Estimated by a model fitted to DFT

Calculations on cubic Ir(111) on a tetragonal Hf2Ge(112) substrate with estimated r²SCAN+rVV10 yield an ideal work of separation of 4.8 J/m^2. Calculations on I-4 Ni3P(110) on P63/mmc VP(10-10) with estimated r²SCAN+rVV10 yield an ideal work of separation of 2.5 J/m^2. With estimated r²SCAN+rVV10, we obtain for orthorhombic BaAg2(011) on a cubic BP(110) substrate (remark: this method failed a lab check: work of separation) an ideal work of separation of 1.3 J/m^2. With estimated r²SCAN+rVV10, we obtain for tetragonal Ta2Se(001) on a rhombohedral TlBiS2(10-14) substrate (remark: this method failed a lab check: work of separation) an ideal work of separation of 0.4 J/m^2. Calculations on cubic ScPd3(100) on a CsCl-type YbPd(111) substrate with estimated r²SCAN+rVV10 yield an ideal work of separation of 3.1 J/m^2. Calculations on Pm-3m TbZn(111) on R-3m KErTe2(10-14) with estimated r²SCAN+rVV10 (remark: this method failed a lab check: work of separation) yield an ideal work of separation of 1.4 J/m^2. Calculations on cubic Rb3AuO(110) on a tetragonal ZnSnP2(110) substrate with estimated r²SCAN+rVV10 yield an ideal work of separation of 0.9 J/m^2. Calculations on tetragonal Nb5Se4(100) on a cubic BAs(110) substrate with estimated r²SCAN+rVV10 (remark: this method failed a lab check: work of separation) yield an ideal work of separation of 1.1 J/m^2. With estimated r²SCAN+rVV10, we obtain for orthorhombic Rh2O3(001) on a cubic CdS(110) substrate an ideal work of separation of 1.1 J/m^2. With estimated r²SCAN+rVV10, we obtain for trigonal Ti2O(0001) on an orthorhombic BaZnF4(110) substrate (remark: this method failed a lab check: work of separation) an ideal work of separation of 2.3 J/m^2. Calculations on P4/mmm CoPt(100) on Fm-3m KH(110) with estimated r²SCAN+rVV10 (remark: this method failed a lab check: work of separation) yield an ideal work of separation of 1.6 J/m^2. With estimated r²SCAN+rVV10, we obtain for tetragonal InBi(001) on a cubic HfN(100) substrate an ideal work of separation of 1.1 J/m^2. With estimated r²SCAN+rVV10, we obtain for P63mc MoN(11-20) on Pnnm FeSe2(001) (remark: this method failed a lab check: work of separation) an ideal work of separation of 2.9 J/m^2. With estimated r²SCAN+rVV10, we obtain for hexagonal HfB2(11-20) on a tetragonal PtS(101) substrate (remark: this method failed a lab check: work of separation) an ideal work of separation of 2.7 J/m^2. With estimated r²SCAN+rVV10, we obtain for kesterite Cu2ZnGeTe4(100) on a SnSe(010) (Cmcm) substrate an ideal work of separation of 0.3 J/m^2. With estimated r²SCAN+rVV10, we obtain for I4/mcm Hf2Ge(101) on I41/amd HfSiO4(110) (remark: this method failed a lab check: work of separation) an ideal work of separation of 1.2 J/m^2. Calculations on hexagonal KSnAs(10-10) on a trigonal CaMg2As2(10-11) substrate with estimated r²SCAN+rVV10 yield an ideal work of separation of 0.7 J/m^2. Calculations on α2-Ti3Al(10-10) on a trigonal HfTe2(0001) substrate with estimated r²SCAN+rVV10 yield an ideal work of separation of 1.6 J/m^2. Calculations on monoclinic Pt3Si(110) on a trigonal SrMg2Bi2(0001) substrate with estimated r²SCAN+rVV10 (remark: this method failed a lab check: work of separation) yield an ideal work of separation of 1.9 J/m^2. Calculations on monoclinic CuAl(10-1) on a hexagonal MnTe(10-10) substrate with estimated r²SCAN+rVV10 (remark: this method failed a lab check: work of separation) yield an ideal work of separation of 1.1 J/m^2. With estimated r²SCAN+rVV10, we obtain for a TiN(001) coating on Ta2Si(101) (remark: this method has passed no lab check, and failed one on pairs that react) an ideal work of separation of 3 J/m^2. With estimated r²SCAN+rVV10, we obtain for trigonal Si3N4(10-10) on a cubic RbCl(110) substrate an ideal work of separation of 1.1 J/m^2. Calculations on CsCl-type TmTl(110) on a cubic TiC(100) substrate with estimated r²SCAN+rVV10 yield an ideal work of separation of 2.2 J/m^2. With estimated r²SCAN+rVV10, we obtain for P6/mmm SrAg5(0001) on P4/mmm TiAlN2(001) [rock salt (100)] an ideal work of separation of 1.6 J/m^2. With estimated r²SCAN+rVV10, we obtain for hexagonal LaCu2(0001) on a CrB-type TaB(111) substrate an ideal work of separation of 3.5 J/m^2. Calculations on hexagonal Ru7B3(0001) on a trigonal Li2CeP2(0001) substrate with estimated r²SCAN+rVV10 (remark: this method failed a lab check: work of separation) yield an ideal work of separation of 2.5 J/m^2. Calculations on hexagonal Zr(0001) on a cubic Nb3Sn(100) substrate with estimated r²SCAN+rVV10 yield an ideal work of separation of 3.7 J/m^2. With estimated r²SCAN+rVV10, we obtain for tetragonal ZnF2(110) on an orthorhombic CaH2(001) substrate an ideal work of separation of 1.1 J/m^2. With estimated r²SCAN+rVV10, we obtain for I4/mmm Ba3In2O6(001) on I4mm Pb2ZrTiO6(110) [perovskite (100)] an ideal work of separation of 2.7 J/m^2. Calculations on P6/mmm YB2(11-20) on Fm-3m Al(100) with estimated r²SCAN+rVV10 yield an ideal work of separation of 2.4 J/m^2. Calculations on P63mc MoN(11-20) on Pnnm OsP2(001) with estimated r²SCAN+rVV10 (remark: this method failed a lab check: work of separation) yield an ideal work of separation of 3.7 J/m^2. With estimated r²SCAN+rVV10, we obtain for Pnma Co2Si(001) on Fm-3m Th(100) an ideal work of separation of 3.8 J/m^2.